Estimates only: a machine-learned model predicted what each named method would give, and no value below is a calculation or measurement. Some random noise has been added.

If surrogate DFT-HSE06 is used for the (Ca_Ga–V_As) defect complex in CuAu-type In0.5Ga0.5As (ordered alloy structure), the resulting complex binding energy (energy cost of separating the pair) for neutral defects is 2.1 eV.
In this work, the binding energy (positive if they attract) (between neutral defects) for Bi_O–Se_O in rutile germanium dioxide (P4₂/mnm, tetragonal) at the surrogate DFT-HSE06 level is about -0.1 eV.
At the surrogate DFT-HSE06 level, the E_b for neutral pair from neutral constituents (isolated defects minus complex) for the vacancy-Pd pair (V_Cu–Pd_Cu) in Cu2O (copper oxide) (Pn-3m, cubic) is 1.2 eV.
When the sodium-lanthanum pair (Na$_\text{i}$–La$_\text{Zr}$) in monoclinic zirconium dioxide (P2$_1$/c) is treated with surrogate DFT-HSE06, the E$_{bind}$ for neutral pair from neutral constituents (energy released on pairing) is about 4.69 eV.
